{"compound": "In2NiCoAl2N2", "space_group": "P-4m2, #115", "method": "ML-r2SCAN", "plasma energy ħω_p [eV]": 3.33}
{"compound": "InAg2SrSe4", "space_group": "I222, #23", "method": "ML-r²SCAN+rVV10", "plasma energy ħω_p [eV]": 2.15}
{"compound": "Mg4P15Al", "space_group": "P4/mmm, #123", "method": "ML-r2SCAN", "plasma energy ħω_p [eV]": 3.03}
{"compound": "HfScPTe", "space_group": "R3m, #160", "method": "ML-r2SCAN", "plasma energy ħω_p [eV]": 1.78}
{"compound": "NbGaS2", "space_group": "R-3m, #166", "method": "ML-r²SCAN, from the Fermi surface", "mean intraband plasma frequency [eV]": 4.05}
{"compound": "Al9Ni2Ba", "space_group": "P6/mmm, #191", "method": "ML-r2SCAN", "plasma energy ħω_p [eV]": 3.98}
{"compound": "Ta4Al4Co", "space_group": "I4/mmm", "method": "ML-r2SCAN", "plasma energy ħω_p [eV]": 3.35}
{"compound": "AuRh4Ni", "space_group": "P4/mmm, #123", "method": "ML-r2SCAN", "plasma energy ħω_p [eV]": 6.07}
{"compound": "Ir6NbTi6Zr3", "space_group": "F-43m, #216", "method": "ML-r2SCAN", "plasma energy ħω_p [eV]": 2.37}
{"compound": "Ba3Sr2Mg2", "space_group": "R-3", "method": "ML-r2SCAN", "plasma energy ħω_p [eV]": 1.62}
{"compound": "Ga3Ba5", "space_group": "I4/mcm, #140", "method": "ML-r2SCAN", "plasma energy ħω_p [eV]": 1.62}
{"compound": "Zr4Ga11Ge", "space_group": "Pmmm", "method": "ML-r2SCAN", "plasma energy ħω_p [eV]": 4.86}
{"compound": "Li2PtLa8", "space_group": "C2/m, #12", "method": "ML-r2SCAN", "plasma energy ħω_p [eV]": 2.25}
{"compound": "MoRuW6", "space_group": "I4/mmm, #139", "method": "ML-r2SCAN", "plasma energy ħω_p [eV]": 5.85}
{"compound": "PtAs", "space_group": "P42/mmc, #131", "method": "ML-r²SCAN+rVV10", "plasma energy ħω_p [eV]": 5.21}
{"compound": "RhFeZrHf", "space_group": "F-43m, #216", "method": "ML-r2SCAN", "plasma energy ħω_p [eV]": 4.50}
{"compound": "Ti4WZn2", "space_group": "R-3m", "method": "ML-r2SCAN", "plasma energy ħω_p [eV]": 2.56}
{"compound": "DyFe4Mg", "space_group": "F-43m, #216", "method": "ML-r2SCAN", "plasma energy ħω_p [eV]": 3.39}
{"compound": "MgCu3Ge6Ir2Rh6", "space_group": "R-3c, #167", "method": "ML-r2SCAN", "plasma energy ħω_p [eV]": 3.47}
{"compound": "GaPd4Ba2Si3", "space_group": "P-4m2, #115", "method": "ML-r2SCAN", "plasma energy ħω_p [eV]": 4.30}
{"compound": "Y6Hf2Ga4AgW", "space_group": "Pm", "method": "ML-r2SCAN", "plasma energy ħω_p [eV]": 1.89}
{"compound": "AuYGe3", "space_group": "P2/m, #10", "method": "ML-r2SCAN", "plasma energy ħω_p [eV]": 3.33}
{"compound": "Be5TiZrB5", "space_group": "R3m, #160", "method": "ML-r2SCAN", "plasma energy ħω_p [eV]": 4.54}
{"compound": "Sn4Ag3In", "space_group": "Ama2, #40", "method": "ML-r2SCAN", "plasma energy ħω_p [eV]": 5.91}
{"compound": "Ru8FeTl7Al2Sc14", "space_group": "Amm2, #38", "method": "ML-r2SCAN", "plasma energy ħω_p [eV]": 2.25}
{"compound": "PdCu3V4Zr8", "space_group": "Pmma, #51", "method": "ML-r2SCAN", "plasma energy ħω_p [eV]": 2.07}
{"compound": "Pt2Rh6Nb", "space_group": "C2/m, #12", "method": "ML-r2SCAN", "plasma energy ħω_p [eV]": 4.45}
{"compound": "Ni3Cr2N6", "space_group": "I4/mmm", "method": "ML-r²SCAN, from the Fermi surface", "mean intraband plasma frequency [eV]": 3.13}
{"compound": "Au8In8LaBa3", "space_group": "P63/m, #176", "method": "ML-r2SCAN", "plasma energy ħω_p [eV]": 2.96}
{"compound": "Pd9FeGaZn2Mn5", "space_group": "P4/mmm, #123", "method": "ML-r2SCAN", "plasma energy ħω_p [eV]": 4.22}
{"compound": "ScNbHRh", "space_group": "P4mm", "method": "ML-r2SCAN", "plasma energy ħω_p [eV]": 4.28}
{"compound": "Sr4AsP2", "space_group": "I-42d, #122", "method": "ML-r²SCAN+rVV10", "plasma energy ħω_p [eV]": 1.72}